Rough figures, taken from calculations and perturbed at random

theta-aluminum(III) oxide, F-F pair (F_{O}–F_{O}) by approximate hybrid DFT (HSE06) → pair binding energy (F_{O}⁻ + F_{O}⁰ ⇌ (F_{O}-F_{O})⁻, energy released on pairing) 1.34 eV
monoclinic HfO2 [P21/c], Lu on Hf's site next to Nb on Hf's site by approximate hybrid DFT (HSE06) → pair binding energy (Lu_{Hf}⁰ + Nb_{Hf}⁺ ⇌ (Lu_{Hf}-Nb_{Hf})⁺, energy released on pairing) 0.13 eV
hexagonal gallium mononitride, Li-Si pair (Li_{Ga}–Si_{Ga}) by approximate hybrid DFT (HSE06) → pair binding energy (Li_{Ga}⁰ + Si_{Ga}⁺ ⇌ (Li_{Ga}-Si_{Ga})⁺, energy released on pairing) 0.83 eV
c-elemental silicon, N-S pair (N_{Si}–S_{Si}) by approximate hybrid DFT (HSE06) → pair binding energy (EF at the VBM, energy released on pairing) 1.68 eV
ordered Hf0.5Zr0.5O2 [Pc, no. 7], F-vacancy pair (F_{O}–v_{Zr}), an ordered alloy by approximate hybrid DFT (HSE06) (remark: the host may rearrange around F_O–v_Zr(0); F_O–v_Zr can rearrange into a lower defect; the host may rearrange around v_Zr(-1); v_Zr can rearrange into a lower defect) → pair binding energy (F_{O}⁺ + v_{Zr}⁻ ⇌ (F_{O}-v_{Zr})⁰, energy released on pairing) 0.9 eV
monoclinic gallium sesquioxide, F-Li pair (F_{O}–Li_{Ga}) by approximate hybrid DFT (HSE06) → pair binding energy (F_{O}⁺ + Li_{Ga}²⁻ ⇌ (F_{O}-Li_{Ga})⁻, energy released on pairing) 1.8 eV
quartz (silicon(IV) oxide) [P3221, no. 154], C-K pair (C_{O}–K_{i}) by approximate hybrid DFT (HSE06) (remark: C_O–K_i(+3) may not be converged; the host may rearrange around C_O–K_i(+3)) → pair binding energy (EF at the VBM, energy released on pairing) -0.95 eV
ZB gallium monoarsenide, Ga-S pair (Ga_{As}–S_{As}) by approximate hybrid DFT (HSE06) → pair binding energy (EF at the CBM, energy released on pairing) 0.58 eV
wurtzite aluminium nitride [P63mc, no. 186], Ca-Ca pair (Ca_{Al}–Ca_{Al}) by approximate hybrid DFT (HSE06) → pair binding energy (Ca_{Al}⁰ + Ca_{Al}⁺ ⇌ (Ca_{Al}-Ca_{Al})⁺, energy released on pairing) 0.18 eV
4H-carborundum [P63mc, no. 186], N-S pair (N_{C}–S_{C}) by approximate hybrid DFT (HSE06) → pair binding energy (N_{C}⁺ + S_{C}⁺ ⇌ (N_{C}-S_{C})²⁺, energy released on pairing) -0.51 eV
hexagonal boron nitride, N-O pair (N_{B}–O_{N}) by approximate hybrid DFT (HSE06) → pair binding energy (N_{B}⁰ + O_{N}⁰ ⇌ (N_{B}-O_{N})⁰, energy released on pairing) 3.81 eV
monoclinic zirconium(IV) oxide [P21/c, no. 14], Ga-Ge pair (Ga_{Zr}–Ge_{Zr}) by approximate hybrid DFT (HSE06) → pair binding energy (Ga_{Zr}⁰ + Ge_{Zr}⁰ ⇌ (Ga_{Zr}-Ge_{Zr})⁰, energy released on pairing) 0.51 eV